Machine-learning estimates, not calculations

estimated r2SCAN+rVV10 predicts that Pm-3m CuAu3(111) on P6/mmm LaCu2(0001) has a separation work of 2.59 J/m². estimated r2SCAN+rVV10 gives Ba2Nb5O9(001) (P4/mmm) on SrBiO3(10-1) (P21/c) (remark: this method failed a lab check: work of separation) a separation work of 2.21 J/m². estimated r2SCAN+rVV10 gives P4/nmm Ta2Se(001) on P4/mmm Sr2Nb5O9(001) a separation work of 0.82 J/m². estimated r2SCAN+rVV10 gives Ru(0001) (P63/mmc) on La3TaO7(110) (Cmcm) (remark: this method failed a lab check: work of separation) a separation work of 1.12 J/m². estimated r2SCAN+rVV10 gives I4/mcm CuAl2(110) on P213 CoSi(110) a separation work of 2.78 J/m². estimated r2SCAN+rVV10 predicts that Pm-3m Ni3Ge(100) on P4/mbm Hf3Ge2(110) has a separation work of 5.2 J/m². estimated r2SCAN+rVV10 predicts that CoAl(110) on NbSi2(0001) (C40 structure) (remark: this method has passed no lab check, and failed one on pairs that react) has an ideal work of separation (W_sep) of 4.06 J/m². estimated r2SCAN+rVV10 gives Mg(0001) (P63/mmc) on PdGe(111) (Pnma) a separation work of 2.11 J/m². estimated r2SCAN+rVV10 gives the In(101)–Ga2O3(11−20) (corundum type) interface (remark: this method failed a lab check: a work of adhesion's change between two substrates) an ideal work of separation (W_sep) of 0.79 J/m². estimated r2SCAN+rVV10 gives KTaO3(110) (Pm-3m) on Cu3NbSe4(110) (P-43m) a separation work of 0.93 J/m². estimated r2SCAN+rVV10 gives InI(010) (Cmcm) on Ga2O3(10-11) (R-3c) a separation work of 0.72 J/m². estimated r2SCAN+rVV10 gives CaMoO4(101) (I41/a) on SrMoO4(101) (I41/a) a separation work of 1.2 J/m². estimated r2SCAN+rVV10 gives the Al(111)–rock salt-type KCl(001) interface (remark: this method failed a lab check: a work of adhesion's change between two substrates) an ideal work of separation (W_sep) of 0.28 J/m². estimated r2SCAN+rVV10 gives ZrSe3(001) (P21/m) on LaN(100) (Fm-3m) a separation work of 0.87 J/m². estimated r2SCAN+rVV10 gives the Ti(0001)–fluorite-type BaF2(111) interface (remark: this method failed a lab check: a work of adhesion's change between two substrates) an ideal work of separation (W_sep) of 0.97 J/m². estimated r2SCAN+rVV10 gives Li2S(111) (Fm-3m) on Bi2Se3(0001) (R-3m) a separation work of 0.35 J/m². estimated r2SCAN+rVV10 gives Ti2Se(100) (Pnnm) on TaN(100) (Fm-3m) a separation work of 2.42 J/m². estimated r2SCAN+rVV10 gives Pm-3m HfRu(110) on Pm-3m Na3OCl(100) (remark: this method failed a lab check: work of separation) a separation work of 1.63 J/m². estimated r2SCAN+rVV10 gives LaZn(110) (Pm-3m) on AlInAs2(100) (P-4m2) [zincblende (110)] (remark: this method failed a lab check: work of separation) a separation work of 1.75 J/m². estimated r2SCAN+rVV10 predicts that Pm-3m FeRh(100) on Fd-3m YRh2(100) has a separation work of 3.99 J/m². estimated r2SCAN+rVV10 gives BaCu2O2(100) (I41/amd) on K2SO4(100) (Pnma) a separation work of 0.73 J/m². estimated r2SCAN+rVV10 predicts that GeTe(100) (Fm-3m) on CuRhO2(01-12) (R-3m) has a separation work of 1.56 J/m². estimated r2SCAN+rVV10 gives R-3c AlF3(10-14) on Aea2 Si2CN4(100) a separation work of 1.22 J/m². estimated r2SCAN+rVV10 predicts that Fm-3m YB12(110) on P63mc AlN(11-20) (remark: this method failed a lab check: work of separation) has a separation work of 3.1 J/m². estimated r2SCAN+rVV10 gives Pm-3m SrHg(100) on Pm-3m ThTe(111) a separation work of 1.72 J/m². estimated r2SCAN+rVV10 gives Cmcm NbB(001) on Fm-3m K2PdCl6(111) (remark: this method failed a lab check: work of separation) a separation work of 1.74 J/m². estimated r2SCAN+rVV10 predicts that CuAu3(100) (Pm-3m) on K2MgH4(001) (I4/mmm) (remark: this method failed a lab check: work of separation) has a separation work of 1.04 J/m². estimated r2SCAN+rVV10 gives CuAl(11-2) (C2/m) on GeTe(100) (Fm-3m) (remark: this method failed a lab check: work of separation) a separation work of 1.23 J/m². estimated r2SCAN+rVV10 gives the Hf(0001)–C(111) (diamond type) interface (remark: this method failed its lab check) an ideal work of separation (W_sep) of 3.1 J/m². estimated r2SCAN+rVV10 predicts that TiAlN2(001) (P4/mmm) [rock salt (100)] on NiSi(111) (Pnma) has a separation work of 3.03 J/m². estimated r2SCAN+rVV10 predicts that LaGa2(10-12) (P6/mmm) on CuAlTe2(001) (I-42d) (remark: this method failed a lab check: work of separation) has a separation work of 1.62 J/m². estimated r2SCAN+rVV10 gives Pd3Sn(110) (Pm-3m) on TiSi2(111) (Fddd) a separation work of 3.65 J/m².